A fitted model's guesses for materials that may not exist (not calculations):

* Pt with C in solid solution (650 K): ML-r²SCAN GB segregation free energy -0.3 eV
* Ba in Rh at 500 K: ML-r²SCAN GB segregation free energy -2.2 eV
* Mo with Rh in solid solution (600 K): ML-r²SCAN GB segregation free energy -1.3 eV
* Cu with In in solid solution (600 K): ML-r²SCAN GB segregation free energy -0.6 eV
* Mo with I in solid solution (550 K): ML-r²SCAN GB segregation free energy -1.8 eV
* Cu with Te in solid solution (500 K): ML-r²SCAN GB segregation free energy -1.0 eV
* Ba in hcp Co at 400 K: ML-r²SCAN GB segregation free energy -2.1 eV
* Co with Mg in solid solution (800 K): ML-r²SCAN GB segregation free energy -0.5 eV
* F in Ag at 600 K: ML-r²SCAN GB segregation free energy -0.6 eV
* Ta with Ti in solid solution (600 K): ML-r²SCAN GB segregation free energy -0.4 eV
* C in Ru at 800 K: ML-r²SCAN GB segregation free energy -1.0 eV
* Cu with Tl in solid solution (400 K): ML-r²SCAN GB segregation free energy -0.8 eV
* Co with F in solid solution (650 K): ML-r²SCAN GB segregation free energy -1.3 eV
* Co with B in solid solution (400 K): ML-r²SCAN GB segregation free energy -1.5 eV
* Y in Al at 550 K: ML-r²SCAN GB segregation free energy -0.9 eV
* Cd in Pt at 400 K: ML-r²SCAN GB segregation free energy -0.2 eV
* Cu with Se in solid solution (850 K): ML-r²SCAN GB segregation free energy -0.8 eV
* Pd with Se in solid solution (900 K): ML-r²SCAN GB segregation free energy -0.7 eV
* Cu with Sn in solid solution (400 K): ML-r²SCAN GB segregation free energy -0.6 eV
* P in Ti at 550 K: ML-r²SCAN GB segregation free energy -0.7 eV
* Cu with Ca in solid solution (650 K): ML-r²SCAN GB segregation free energy -1.4 eV
* Ir with Cd in solid solution (600 K): ML-r²SCAN GB segregation free energy -0.8 eV
* Al with Ir in solid solution (400 K): ML-r²SCAN GB segregation free energy -0.6 eV
* Cu with H in solid solution (900 K): ML-r²SCAN GB segregation free energy -0.2 eV